Values estimated by a neural network (not simulated directly).

copper(111)/ML palladium diselenide junction; ML-r2SCAN+rVV10; unrelaxed work of separation W_sep 1.87 J/m2
monolayer ZrNCl on Pb(111); ML-r2SCAN+rVV10; unrelaxed work of separation W_sep 0.33 J/m2
monolayer WS2 on TiN(110); ML-r2SCAN+rVV10; unrelaxed work of separation W_sep 1.10 J/m2
palladium ditelluride/ML WSi2N4 junction; ML-r2SCAN+rVV10; unrelaxed work of separation W_sep 0.27 J/m2
rhenium(0001)/ML MoSi2N4 junction; ML-r2SCAN+rVV10; unrelaxed work of separation W_sep 0.48 J/m2
CuZn(110)/ML antimony telluride junction; ML-r2SCAN+rVV10; unrelaxed work of separation W_sep 0.82 J/m2
iridium ditelluride/ML platinum diselenide junction; ML-r2SCAN+rVV10; unrelaxed work of separation W_sep 0.38 J/m2
monolayer InSe on graphite; ML-r2SCAN+rVV10; unrelaxed work of separation W_sep 0.26 J/m2
Pt3Sn(111)/ML gallium telluride junction; ML-r2SCAN+rVV10; unrelaxed work of separation W_sep 0.92 J/m2
palladium(100)/ML antimony telluride junction; ML-r2SCAN+rVV10; unrelaxed work of separation W_sep 2.36 J/m2
nickel disilicide (110)/ML gallium telluride junction; ML-r2SCAN+rVV10; unrelaxed work of separation W_sep 0.34 J/m2
PdBi2/ML WSi2N4 junction; ML-r2SCAN+rVV10; unrelaxed work of separation W_sep 0.31 J/m2
monolayer HfSe2 on Nb2CS2; ML-r2SCAN+rVV10; unrelaxed work of separation W_sep 0.28 J/m2
cadmium(10-10)/ML gallium telluride junction; ML-r2SCAN+rVV10; unrelaxed work of separation W_sep 0.32 J/m2
molybdenum(111)/ML platinum disulfide junction; ML-r2SCAN+rVV10; unrelaxed work of separation W_sep 4.37 J/m2
palladium ditelluride/ML platinum diselenide junction; ML-r2SCAN+rVV10; unrelaxed work of separation W_sep 0.31 J/m2